{"formula": "MgNb2Xe5F22", "sg": "Fmmm", "xc": "ML-r²SCAN", "estimated derivative of the band gap with respect to ln V [eV]": 1.85}
{"formula": "K2MoP6H6SO24", "sg": "P-1", "xc": "ML-r²SCAN", "estimated derivative of the band gap with respect to ln V [eV]": -0.14}
{"formula": "ZnNiV4O12", "sg": "I4", "xc": "ML-r2SCAN+U", "estimated derivative of the band gap with respect to ln V [eV]": 2.22}
{"formula": "LiMnSb3O10", "sg": "P42nm", "xc": "ML-r²SCAN", "estimated derivative of the band gap with respect to ln V [eV]": -7.42}
{"formula": "Mn2Se3O8", "sg": "C2/c", "xc": "ML-r2SCAN+U", "estimated derivative of the band gap with respect to ln V [eV]": 3.54}
{"formula": "Mg6Ga2O9", "sg": "R-3m", "xc": "ML-r²SCAN", "estimated derivative of the band gap with respect to ln V [eV]": -7.59}
{"formula": "Gd2CuO4", "sg": "Cmce", "xc": "ML-r2SCAN+U", "estimated derivative of the band gap with respect to ln V [eV]": 0.40}
{"formula": "ZnGeTe2", "sg": "P1", "xc": "ML-r2SCAN+rVV10", "estimated derivative of the band gap with respect to ln V [eV]": 2.09}
{"formula": "sodium cobalt carbonophosphate", "sg": "P2_1", "xc": "ML-r2SCAN+U", "estimated derivative of the band gap with respect to ln V [eV]": 0.45}
{"formula": "Sr2NbInO6", "sg": "C2/m", "xc": "ML-r²SCAN", "estimated derivative of the band gap with respect to ln V [eV]": -4.84}
{"formula": "Ca3ScRhO6", "sg": "R-3c", "xc": "ML-r²SCAN", "estimated derivative of the band gap with respect to ln V [eV]": -1.66}